Values estimated by a neural network for known or invented materials (not simulated directly)

- P-3m1 CaCd2P2(0001) on Immm K2PtS2(011): ML-r2SCAN+rVV10 with HSE06 band edges Ev(film) - Ev(substrate) 0.91 eV
- Li2Te(110)/SrS(100) heterojunction: ML-r2SCAN+rVV10 with HSE06 band edges Ev(film) - Ev(substrate) 0.96 eV
- Li3NbO4(100)/Ba3MgNb2O9(01-11) heterojunction, lattice match 3: ML-r2SCAN+rVV10 with HSE06 band edges Ev(film) - Ev(substrate) -0.27 eV
- Pm-3m SrTiO3(100) on Pnma SrSnO3(010): ML-r2SCAN+rVV10 with HSE06 band edges Ev(film) - Ev(substrate) 0.53 eV
- R-3m RbTmO2(10-14) on R3m GeTe(11-20): ML-r2SCAN+rVV10 with HSE06 band edges (remark: 4f levels left out) Ev(film) - Ev(substrate) -2.10 eV
- InGaSb2(001) [zincblende (100)]/cubic CdS(100) heterojunction: ML-r2SCAN+rVV10 with HSE06 band edges Ev(film) - Ev(substrate) 1.88 eV
- TiNiSn(110)/CaMg2As2(0001) heterojunction: ML-r2SCAN+rVV10 with HSE06 band edges Ev(film) - Ev(substrate) 0.64 eV
- KErS2(0001)/Cu3NbSe4(110) heterojunction: ML-r2SCAN+rVV10 with HSE06 band edges (remark: 4f levels left out) Ev(film) - Ev(substrate) 0.22 eV